amorphous Zr59Si21Hf20 oxide was studied in ML-r2SCAN+rVV10 (remark: a learned potential made the glass), where its mass density equals 5.62 g/cc.

Ga13Sb10Se77 glass was studied in ML-r2SCAN+rVV10 (remark: a learned potential made the glass), where its mass density equals 4.65 g/cc.

amorphous Ge32Si11Se26S31 was studied in ML-r2SCAN+rVV10 (remark: a learned potential made the glass), where its mass density equals 3.59 g/cc.

As18Ge4Se53Zn25 glass was studied in ML-r2SCAN+rVV10 (remark: a learned potential made the glass), where its mass density equals 4.62 g/cc.

Zr0.54Y0.34P0.12O1.89 glass was studied in ML-r2SCAN+rVV10 (remark: a learned potential made the glass), where its mass density equals 5.06 g/cc.

Within ML-r2SCAN+rVV10, Y0.63Hf0.37O1.685 glass (remark: a learned potential made the glass) is found to have a mass density of 6.78 g/cc.

amorphous Hf53In47 oxynitride with 48% N was studied in ML-r2SCAN+rVV10 (remark: a learned potential made the glass), where its mass density equals 8.56 g/cc.

Ge86Nb14 glass was studied in ML-r2SCAN+rVV10 (remark: a learned potential made the glass), where its mass density equals 5.81 g/cc.

Si0.5Hf0.41Ti0.09O2 glass was studied in ML-r2SCAN+rVV10 (remark: a learned potential made the glass), where its mass density equals 5.06 g/cc.

Sn0.8Si0.11Mg0.09O1.91 glass was studied in ML-r2SCAN+rVV10 (remark: a learned potential made the glass), where its mass density equals 5.92 g/cc.

amorphous Zn70Ni15Si10Sn5 oxide was studied in ML-r2SCAN+rVV10 (remark: a learned potential made the glass), where its mass density equals 5.27 g/cc.

amorphous Ni63N20Al6Co11 was studied in ML-r2SCAN meta-GGA (remark: a learned potential made the glass), where its mass density equals 7.66 g/cc.

Sc0.47Zr0.29Hf0.18Si0.06O1.765 glass was studied in ML-r2SCAN+rVV10 (remark: a learned potential made the glass), where its mass density equals 5.41 g/cc.

Within ML-r2SCAN+rVV10, amorphous Mg43Al30Si27 oxide (remark: a learned potential made the glass) is found to have a mass density of 2.88 g/cc.

Ge3Sb57Te40 glass was studied in ML-r2SCAN+rVV10 (remark: a learned potential made the glass), where its mass density equals 5.99 g/cc.

Hf0.87Al0.11Sr0.02OxNy glass (N/(N+O) = 0.29) was studied in ML-r2SCAN+rVV10 (remark: a learned potential made the glass), where its mass density equals 9.22 g/cc.